Rough figures, taken from calculations and perturbed at random

{"formula": "wurtzite AlN", "sg": "P63mc", "case": "Ti on Al's site next to interstitial H", "xc": "approximate HSE06", "(2+/0) defect level above the top of the valence band [eV]": 2.26}
{"formula": "monoclinic HfO2", "sg": "P21/c", "case": "Si on Hf's site next to interstitial O", "xc": "approximate HSE06", "(0/2-) defect level above the top of the valence band [eV]": 2.6}
{"formula": "zircon-type HfO4Si", "case": "defect pair of a N dopant on an O site and a N dopant on an O site (N_O–N_O)", "xc": "approximate HSE06", "remark": "the host may rearrange around N_O–N_O(+3)", "(3+/2+) defect level above the top of the valence band [eV]": 1.46}
{"formula": "ordered Hf0.5Zr0.5O2", "sg": "Pc, No. 7", "case": "defect pair of a N dopant on an O site and a Ga dopant on a Hf site (N_O–Ga_Hf), an ordered alloy", "xc": "approximate HSE06", "(3+/2+) defect level above the top of the valence band [eV]": 1.94}
{"formula": "monoclinic O2Zr", "sg": "P21/c, No. 14", "case": "defect pair of a N dopant on an O site and a F dopant on an O site (N_O–F_O)", "xc": "approximate HSE06", "(3+/0) defect level above the top of the valence band [eV]": 2.07}
{"formula": "alpha-quartz O2Si", "case": "defect pair of a Si-site vacancy and a Hf dopant on a Si site (V_Si–Hf_Si)", "xc": "approximate HSE06", "remark": "the host may rearrange around Hf_Si–v_Si(-1); Hf_Si–v_Si can rearrange into a lower defect", "(0/-) defect level above the top of the valence band [eV]": 2.7}
{"formula": "α-Al2O3", "sg": "R-3c", "case": "C on Al's site next to Hf on Al's site", "xc": "approximate HSE06", "remark": "C_Al–Hf_Al(0) has rearranged away from the named sites; C_Al–Hf_Al(-2) has rearranged away from the named sites", "(0/2-) defect level above the top of the valence band [eV]": 5.38}
{"formula": "hexagonal GaN", "case": "defect pair of a N interstitial and a P dopant on a N site (N_i–P_N)", "xc": "approximate HSE06", "remark": "P_N–N_i(+3) has rearranged away from the named sites", "(3+/+) defect level above the top of the valence band [eV]": 1.71}